Output of a DFT surrogate:

Task: estimate the ML-r2SCAN+rVV10 result for bilayer TaFeTe4 (remark: this method failed a lab check).
Answer: work of separation 0.360 J/m²

Q: What does ML-r2SCAN+rVV10 give for the Co(OH)$_2$ bilayer (remark: this method failed a lab check)?
A: The work of separation is 0.621 J/m².